formula, space group, theory, result
Hf3ZrUGa5Fe3, P4/mmm, ML-r2SCAN, plasma frequency 2.70 eV
Sr2Cu3RhAs4, P-4m2, ML-r2SCAN, plasma frequency 4.07 eV
LaRhNiAs2, P4/nmm, ML-r2SCAN, plasma frequency 3.50 eV
SrYCu, I4mm, ML-r2SCAN, plasma frequency 3.29 eV
TaPd5Pt6, Immm, ML-r2SCAN, plasma frequency 3.96 eV
Zr8C3N4, R-3m, ML-r2SCAN, plasma frequency 3.62 eV
Pt7Zn3, C2/m, ML-r2SCAN, plasma frequency 3.90 eV
Sb6Te2Pd24Se, R-3, ML-r2SCAN, plasma frequency 2.94 eV
Ti9Fe2Ru18B8, P4/mbm, ML-r2SCAN, plasma frequency 2.33 eV
Mg5Rh4In, P4/mmm, ML-r2SCAN, plasma frequency 5.44 eV
Re5CN2, Ama2, ML-r2SCAN, plasma frequency 3.85 eV
NbGa2BS4, Pmma, ML-r2SCAN, plasma energy in r2SCAN 1.37 eV